ML-HSEsol gives Li3Tl6Sb3Se4S8 (space group P212121) a static dielectric constant of 20.9.
ML-r²SCAN+U and HSE06 gives LiLuMo2O8 (lithium lutetium molybdenum oxide) (space group P-1) a static dielectric constant of 12.3.
ML-DFT-r2SCAN gives Sr7GeN6 (space group Pbcn) a static dielectric constant of 20.0.
ML-DFT-HSE06 gives Zr5MoO13 (zirconium molybdenum oxide) (space group C2) a static dielectric constant of 25.9.
ML-r²SCAN and r²SCAN+rVV10 gives Ag2SiSe3 (space group Cmc21) a static dielectric constant of 10.3.
ML-DFT-r2SCAN gives Cs3V5O14 (cesium vanadium oxide) (space group Pbcn) a static dielectric constant of 9.0.
ML-r²SCAN and HSE06 predicts that Gd4Sn3O12 (space group P-1) has a static dielectric constant of 15.6.
ML-DFT-r2SCAN predicts that ordered SrZr0.5Ti0.5O3 (space group P21/c) has a static dielectric constant of 69.
ML-HSEsol predicts that Ba3La2As4 (barium lanthanum arsenide) (space group Pnma) has a static dielectric constant of 24.8.
ML-PBE0 gives Li4Ca4Ge4Te3S10 (space group Pmmn) a static dielectric constant of 10.3.
ML-r²SCAN and r²SCAN+rVV10 gives ordered Ba0.5Ca0.5S (space group R-3m) a static dielectric constant of 12.2.
ML-DFT-r2SCAN gives BiCuS2 (bismuth copper sulfide) (space group Pnma) a static dielectric constant of 25.5.
ML-r²SCAN and r²SCAN+rVV10 gives NaAuP2 (space group P-31m) a static dielectric constant of 14.1.
ML-DFT-r2SCAN gives antimony pentoxide (space group Cm) a static dielectric constant of 12.1.
ML-DFT-r2SCAN gives SmScCu7Bi14Sb7O45 (space group C2/c) a static dielectric constant of 35.5.
ML-DFT-r2SCAN gives La5AlSi2O13 (space group Pm) a static dielectric constant of 18.2.